A fitted model's guesses for real and hypothetical materials.

Formula  Symmetry  Method  Effective mass of electrons [mₑ]
yttrium zinc palladium oxide Y₂ZnPdO₆  P2₁/c  ML-r2SCAN  2.13
Cu₃(TeO₃)Cl₃  P-1  ML-r2SCAN  9.6
BaCuMgInSe₄  I-4  ML-r2SCAN  0.212
Cs₃Tl₃RuOF₁₁  P1  ML-r2SCAN  11.7
Sn₂CaO₂F₂  C2/m  ML-r²SCAN+rVV10  0.68
thallium iron telluride TlFeTe₂  Fdd2  ML-r2SCAN  2.39
CaAg2GeS4  I222  ML-r2SCAN  0.30
Ba₂NpO₂(VO₄)₂  C2/m  ML-r2SCAN  7.6
LiSnO(AsO₄)  C2/c  ML-r2SCAN  0.40
LaAlGe₂O₇  P2₁/c  ML-r2SCAN  0.45
thallium strontium actinium fluoride TlSr₂AcF₈  I-4m2  ML-r2SCAN  1.16
aluminum tungsten nitride Al₂W₃N₆  P6₃/mcm  ML-r2SCAN  0.55
Ag₂CH₇  C2/c  ML-r²SCAN+rVV10  0.57
In₃Si₂Ag₃Hg₃Se₁₅  P-1  ML-r²SCAN+rVV10  0.44
Ca2AuP  R-3m  ML-r²SCAN+rVV10  0.262
NaSbS₂  P2₁/c  ML-r²SCAN, without spin-orbit coupling, over all directions  0.48